Machine-learning estimates for known or invented materials (not first-principles results)

We ran ML-r2SCAN on tetragonal Mg2Al3In2B9Mo6 (P4mm) and found that its electronic density of states at the Fermi level N(E_F) is 0.255 per eV per atom.

We ran ML-r2SCAN on the (10-12) surface of hexagonal LaSiO3Cl (P-62c) (from the bulk band edges) and found that its electron affinity is 2.34 eV.

We ran ML-r2SCAN on monoclinic AlCoLa (C2/m) and found that its mean interband ε″ (800–2500 nm) is 30.8.

We ran ML-HSE06 on triclinic Pa2Cs18S4I5F15 (P-1) and found that its predicted direct band gap with SOC is 3.29 eV.

We ran ML-r2SCAN+rVV10 on cubic HoTl(100) on top of cubic Cu(100) and found that its shortest interatomic distance across the interface is 2.65 Å.

When Pd8Zn2Se (Immm) is calculated with ML-r2SCAN, the C_abs/V of a small sphere in water (700–1350 nm) is 4.71 μm²/μm³.

When La2Tl5Bi2Te4O (P-6m2) is calculated with ML-r2SCAN+rVV10, the position of the reflectivity dip is 520 nm.

We ran ML-r2SCAN shifted to the HSE06 gap on triclinic Sc2Mg2O5 (P-1) and found that its Abbe no. is 45.4.

When orthorhombic NiTbGe2 (Immm) is calculated with ML-r2SCAN, the longitudinal elastic wave velocity (v_l) is 4.77 km/s.

We ran ML-r2SCAN+rVV10 and r2SCAN on orthorhombic GaAlBa2S5 (Cmc2_1) and found that its maximum e_31,f of a clamped film is 0.37 C/m2.

We ran ML-r2SCAN on orthorhombic Ir3Co2Cr7Ti5Mg3 (Amm2) and found that its total magnetic moment per atom is 0.002 μ_B/atom.

When tetragonal PtPd9Si2 (P4/mmm) is calculated with ML-r2SCAN, the lowest unscreened intraband plasma energy over electric-field directions is 2.95 eV.

We ran ML-r2SCAN on Ho5MoSe2ClO8 (C2) and found that its highest longitudinal-optic mode frequency at the Brillouin zone centre is 765 cm-1.

We ran ML-r2SCAN on triclinic Au5Ag5Hf (P-1) and found that its predicted E_g^SOC is 0.00 eV.

When hexagonal VPr3O4Cl6 (P6_3/m) is calculated with ML-r2SCAN shifted to the HSE06 gap, the Abbe no. is 21.4.

We ran ML-r2SCAN on SrPtAuGe2 (I-4m2) and found that its lowest plasmon excitation energy is 13.4 eV.